Estimated by a model fitted to DFT

Formula	Space group	Case	Functional	Binding energy (positive if they attract) (Ag_Hf(-1) + Ca_Hf(-2) → Ag_Hf–Ca_Hf(-3)) [eV]
polar orthorhombic HfO2	Pca21	Ag at a Hf site paired with Ca substituting for Hf	ML-HSE06	0.24